Values estimated by a neural network (not calculations)

Sr₂Ni₃P₃ (#71) | ML-r2SCAN meta-GGA | free-carrier plasma frequency 3.13 eV
CaAg₂GaAl (#44) | ML-r2SCAN meta-GGA | free-carrier plasma frequency 5.96 eV
HfTi₂Rh₂Se₆S₂ (#123) | ML-r2SCAN meta-GGA | free-carrier plasma frequency 2.08 eV
BaPtAuAl₂ (#129) | ML-r2SCAN meta-GGA | free-carrier plasma frequency 4.32 eV